Learned estimates of DFT results for known or invented materials.

According to ML-r2SCAN meta-GGA, the α-Ga2O3(0001)–Y3Au2 interface has a specific interfacial energy of -5.39 J/m2. According to ML-r2SCAN meta-GGA, the ZnO(10-10)–Nb3Ga interface has a specific interfacial energy of 0.29 J/m2. At the ML-r2SCAN meta-GGA level, the In2AsP(110)–NiB interface shows a specific interfacial energy of 0.87 J/m2. According to ML-r2SCAN meta-GGA, Sc5Si3 on Ga2AsSb(110) has a specific interfacial energy of -0.23 J/m2. According to ML-r2SCAN meta-GGA, the BAs(001)–ScGa3 interface has a specific interfacial energy of 0.45 J/m2. According to ML-r2SCAN meta-GGA, the InP(100)–Ta2C interface has a specific interfacial energy of 0.78 J/m2. At the ML-r2SCAN meta-GGA level, Ba on BeTe(001) shows a specific interfacial energy of -2.84 J/m2. According to ML-r2SCAN meta-GGA, the AlN(0001)–YRh5 interface has a specific interfacial energy of 1.05 J/m2. At the ML-r2SCAN meta-GGA level, the GaN(000-1)–AuSn interface shows a specific interfacial energy of 1.31 J/m2. At the ML-r2SCAN meta-GGA level, the AlGaAs2(110)–YGa interface shows a specific interfacial energy of -0.49 J/m2. At the ML-r2SCAN meta-GGA level, Ni5Ge3 on Si(001), with segregated Se shows a specific interfacial energy of 0.63 J/m2. At the ML-r2SCAN meta-GGA level, Sc on BAs(110) shows a specific interfacial energy of -2.64 J/m2. At the ML-r2SCAN meta-GGA level, Tm on InAlP2(001) shows a specific interfacial energy of -2.98 J/m2. At the ML-r2SCAN meta-GGA level, Sc2Sb on ZnO(0001) shows a specific interfacial energy of -5.19 J/m2. According to ML-r2SCAN meta-GGA, the AlGaN2(000-1)–NiAs2 interface has a specific interfacial energy of 2.18 J/m2. At the ML-r2SCAN meta-GGA level, the AlSb(001)–Mg2Er interface shows a specific interfacial energy of -0.37 J/m2. According to ML-r2SCAN meta-GGA, the BAs(110)–NbGa3 interface has a specific interfacial energy of 1.47 J/m2. According to ML-r2SCAN meta-GGA, the 4H-SiC(000-1)–NbB2 interface has a specific interfacial energy of 1.33 J/m2. According to ML-r2SCAN meta-GGA, the GaN(0001)–RhSn interface has a specific interfacial energy of 1.68 J/m2. At the ML-r2SCAN meta-GGA level, the ZnO(10-10)–CoSn2 interface shows a specific interfacial energy of 0.77 J/m2. At the ML-r2SCAN meta-GGA level, the diamond(111)–ZrAs interface shows a specific interfacial energy of 3.32 J/m2. According to ML-r2SCAN meta-GGA, the ZnTe(110)–TiIr interface has a specific interfacial energy of 0.88 J/m2. According to ML-r2SCAN meta-GGA, the CdS(10-10)–TiSe interface has a specific interfacial energy of -0.09 J/m2. According to ML-r2SCAN meta-GGA, the Cd2SeTe(001)–YIn3 interface has a specific interfacial energy of -0.39 J/m2. According to ML-r2SCAN meta-GGA, the diamond(100)–Au2Bi interface has a specific interfacial energy of 4.47 J/m2. According to ML-r2SCAN meta-GGA, the ZnTe(001)–Fe2B interface has a specific interfacial energy of 2.63 J/m2. According to ML-r2SCAN meta-GGA, TaGe2 on 6H-SiC(0001) has a specific interfacial energy of 2.26 J/m2. According to ML-r2SCAN meta-GGA, the Si(111)–HfH2 interface has a specific interfacial energy of 0.89 J/m2. According to ML-r2SCAN meta-GGA, the Ga2AsP(001)–TaSn2 interface has a specific interfacial energy of 0.89 J/m2. At the ML-r2SCAN meta-GGA level, the InAs(110)–TiN interface shows a specific interfacial energy of 1.80 J/m2. At the ML-r2SCAN meta-GGA level, the AlN(0001)–La4Rh3 interface shows a specific interfacial energy of 1.52 J/m2. According to ML-r2SCAN meta-GGA, the AlN(000-1)–CoSb interface has a specific interfacial energy of 2.24 J/m2.